These calculated values have been blurred a little, so none is exact

crystal  space group  system  functional  remark  result
low quartz (silica)  -  Ge–Li complex (Ge_Si–Liᵢ)  approximate HSE06 hybrid DFT  the host may rearrange around Li_i(-1)  association energy for Ge_Si⁰ + Liᵢ⁻¹ ⇌ (Ge_Si–Liᵢ)⁻¹ (positive = bound) 2.62 eV
C  Fd-3m  As on C's site next to Si on C's site  approximate HSE06 hybrid DFT  -  association energy for As_C⁰ + Si_C⁰ + e⁻ ⇌ (As_C–Si_C)⁻¹ (positive = bound) -0.24 eV
4H-silicon carbide  -  S–O complex (S_C–Oᵢ)  approximate HSE06 hybrid DFT  S_C–O_i(+2) is lower with its parts further apart  trap level Et − Ev (+2/0) 1.36 eV
Y3Al5O12  Ia-3d  Hf migration by the interstitial mechanism, garnet, charge +4  approximate r2SCAN meta-GGA  r2SCAN's barrier changed by -0.31 eV from the smaller supercell to the larger, so it may not be converged in the cell's size; In r2SCAN a form with the displaced host atom further from the guest, or the host further rearranged, lies up to 0.2 eV below the lowest compact form  migration energy (Em) for three-dimensional transport 2.25 eV
alpha-Al2O3  R-3c  N on O's site next to Zn on Al's site  approximate HSE06 hybrid DFT  -  trap level Et − Ev (-1/-2) 3.76 eV
m-zirconia  -  Ge–vacancy complex (GeZr–VZr)  approximate HSE06 hybrid DFT  the host may rearrange around Ge_Zr–v_Zr(-2); the host may rearrange around v_Zr(-2); v_Zr can rearrange into a lower defect  association energy for Ge_Zr⁰ + V_Zr⁻² ⇌ (Ge_Zr–V_Zr)⁻² (positive = bound) 0.75 eV
HfZrO4  Pc  La on Zr's site next to Mg on Hf's site, an ordered alloy  approximate HSE06 hybrid DFT  the host may rearrange around La_Zr–Mg_Hf(+2); the host may rearrange around La_Zr–Mg_Hf(+1)  trap depth Ec − Et (+2/+1) 4.79 eV
m-hafnium oxide  -  La–Zr complex (LaHf–ZrHf)  approximate HSE06 hybrid DFT  the host may rearrange around La_Hf(+2)  association energy for La_Hf⁺² + Zr_Hf⁰ ⇌ (La_Hf–Zr_Hf)⁺² (positive = bound) -0.18 eV
rhombohedral lanthanum aluminate  R-3c, no. 167  Hf–Hf complex (HfAl–HfAl)  approximate HSE06 hybrid DFT  the host may rearrange around Hf_Al–Hf_Al(0)  association energy for Hf_Al⁺¹ + Hf_Al⁺¹ + 2 e⁻ ⇌ (Hf_Al–Hf_Al)⁰ (positive = bound) 0.74 eV
hexagonal boron nitride  -  Na hopping between interstitial positions, +1 charge state  approximate r2SCAN meta-GGA  -  2D migration barrier in the (0 0 1) plane 0.08 eV
cubic scandium oxide  -  Al–Mg complex (AlSc–MgSc)  approximate HSE06 hybrid DFT  the host may rearrange around Al_Sc–Mg_Sc(+1); the host may rearrange around Al_Sc–Mg_Sc(+2)  trap level Et − Ev (+2/+1) 0.1 eV
β-gallium oxide  C2/m, no. 12  S–Ti complex (SO–TiGa)  approximate HSE06 hybrid DFT  -  association energy for S_O⁰ + Ti_Ga⁰ ⇌ (S_O–Ti_Ga)⁰ (positive = bound) -1.02 eV